Machine-learning estimates, not calculations

Al2O3 in C2/m, diffusing As interstitials carrying total charge +3, θ-phase by surrogate HSE06 → migration barrier 1.16 eV
GaP, vacancy-assisted As on P sites (with V_P) in the +1 charge state, zinc-blende by estimated r2SCAN → hopping barrier for long-range diffusion 2.78 eV
β-SiC, P_Si-Ni_i complex by ML-predicted HSE06 → binding energy (positive if they attract) (P_Si(+1) + Ni_i(+1) → P_Si–Ni_i(+2)) -0.53 eV
monoclinic ZrO2, F interstitial next to Lu substituting for Zr by ML-predicted HSE06 → binding energy (positive if they attract) (Lu_Zr(-1) + F_i(-1) → Lu_Zr–F_i(-2)) 0.11 eV
monoclinic HfO2, interstitial Co as a nearest neighbour of one Mg atom in place of a host Hf atom by estimated HSE06 (remark: shallow levels aren't counted) → E_C − ε(+2/+1) 5.56 eV
diamond cubic Si, gallium in place of one silicon atom beside aluminum replacing a silicon atom by surrogate HSE06 → neutral-state association energy 0.6 eV
rutile TiO2 in P42/mnm, one Y atom in place of a host Ti atom adjacent to a single Sc atom replacing Ti by ML-HSE06 (remark: shallow levels aren't counted) → transition level below conduction band (+1/0) 3.03 eV
wurtzite GaN, C at an interstitial site immediately neighbouring the Fe_Ga substitutional defect by surrogate HSE06 → binding energy (positive if they attract) (between neutral defects) 0.96 eV